Approximate values: calculated results with some random noise added.

At the approximate PBE0 level, the transition level ε(+2/0) measured from the VBM for a complex of a C substitutional on Al and a Ti substitutional on Al in α-Al2O3 (remark: C_Al–Ti_Al(0) has rearranged away from the named sites) is 4.36 eV.
With exchange and correlation described by approximate r²SCAN, the complex binding energy for (Fe_Ga-N_O)^{-1} from Fe_Ga^{0} + N_O^{-1} (isolated defects minus complex) for a complex of a Fe substitutional on Ga and a N substitutional on O in monoclinic Ga2O3 is about -0.1 eV.
Within approximate r²SCAN, the ΔE_seg (Si0.25Ge0.75 bulk → interface) for substitutional Pb on Ge or Si sites at the Ge/Si0.25Ge0.75(001) interface (1.59×10¹⁴ atoms/cm²) (remark: the alloy is an ordered stand-in) comes to -0.04 eV.
Density functional theory with approximate PBE0 puts the transition level ε(+1/-1) measured from the VBM for an oxygen–tin divacancy in tetragonal rutile SnO2 (remark: the host may rearrange around v_O–v_Sn(+1); v_O–v_Sn can rearrange into a lower defect) at 1.90 eV.
For Br as an interstitial at the interface of GaP on Si(001) (0.84×10¹⁴ per cm²), we find the approximate r²SCAN ΔE_seg (GaP bulk → interface) to be about -0.2 eV.
Next is Bi2Te3 on SnS (remark: unreliable, as it has next to no gap), where approximate r2SCAN+rVV10 with HSE06 band edges puts the Ec(Bi2Te3) - Ec(SnS) at -1.83 eV.
The approximate PBE0 functional places the transition level ε(+4/+3) measured from the VBM for a complex of a N substitutional on O and a N substitutional on O in bixbyite Y2O3 (remark: N_O–N_O(+4) may not be converged; the host may rearrange around N_O–N_O(+4)) at 1.01 eV.
The predicted Ea for diffusion for Mn migration by the vacancy mechanism in Pt (Fm-3m, fcc, on Pt's site, paired with a vacancy of Pt) (remark: In r2SCAN the guest polarises the host, so that the supercell has 16 Bohr magnetons at the lowest form, and 8 at the saddle), using approximate r²SCAN, is 1.90 eV.
Note that the approximate r²SCAN complex binding energy for (O_N-Va_Ga)^{-2} from O_N^{+1} + Va_Ga^{-3} (isolated defects minus complex) for a complex of an O substitutional on N and a vacant Ga site in wurtzite GaN is about 2.1 eV.
Turning to I41/amd GdVO4(100) on Immm Rb2PtS2(011) (remark: 4f levels left out), the approximate r2SCAN+rVV10 with HSE06 band edges Ev(GdVO4) - Ev(Rb2PtS2) amounts to about -3.4 eV.
Result for a complex of an O substitutional on As and a vacant As site in cubic AlAs (remark: the host may rearrange around O_As–v_As(0); O_As–v_As can rearrange into a lower defect), approximate HSE level, complex binding energy for neutral pair from neutral constituents (isolated defects minus complex): about 1.33 eV.
For a Σ3(111) grain boundary in Cu with O at interstitial site 2, the approximate r²SCAN segregation energy normalised per defect is about 0.0 eV.
We consider the SnO2(110) [P4_2/mnm]/Cu2CdSnTe4(101) [I-42m] interface, for which the approximate r2SCAN+rVV10 with HSE06 band edges Ec(SnO2) - Ec(Cu2CdSnTe4) is about -0.53 eV.
Checked the approximate HSE complex binding energy for Fermi energy at mid-gap (isolated defects minus complex) for a complex of substitutional Ga and substitutional Ga in diamond cubic Si and got about -0.08 eV.
Within the approximate r2SCAN (VASP, on a learned potential's structure, grain ang: 16, mesh ang: 32, relaxed ang: 10) approximation, the segregation energy normalised per defect for a (10-11) grain boundary in Ru with O substituted at the small-volume site takes the value -1.11 eV.
The value we adopt for the approximate r2SCAN (Ansatz, relaxing) segregation energy normalised per defect of a (10-15) GB in Ru with O inserted in interstice 1 is about -2.4 eV.
When the Na2PtO2(011) [Immm]/AlGaN2(010) [Pmc2_1] [wurtzite (10-10)] interface is treated with approximate r2SCAN+rVV10 with HSE06 band edges, the Ev(Na2PtO2) - Ev(AlGaN2) is about -0.1 eV.
Here the Ec(SnS) - Ec(HfS2) for SnS on HfS2 is given by approximate r2SCAN+rVV10 with HSE06 band edges as 1.80 eV.
